LaBeB3O7 (space group Pc), neutral O vacancy, O-rich / ML-r²SCAN / defect formation energy 6.64 eV